# Values estimated by a neural network for known or invented materials (not simulated directly)

When Al$_3$RhS$_6$ (aluminum rhodium sulfide) [Fdd2, orthorhombic] is calculated with ML-r2SCAN+rVV10, the average electron effective mass is 0.97 m0.